Predictions of a model fitted to DFT for materials that may not exist:

ML-r2SCAN with spin–orbit coupling run on C8H4Cu3ClO8 (C2/m) finished: spin-splitting coefficient αCB = 0.0000 eV Å
ML-r2SCAN with spin–orbit coupling run on Na2CaGeO4 (Pmn2_1) finished: spin-splitting coefficient αCB = 0.0462 eV Å
ML-r2SCAN with spin–orbit coupling run on Sr3Li3La3S10 (strontium lithium lanthanum sulfide) (C2/m) finished: spin-splitting coefficient αCB = 0.0000 eV Å
ML-r2SCAN with spin–orbit coupling run on Ge12H26P6O8 (P-1) finished: spin-splitting coefficient αCB = 0.0000 eV Å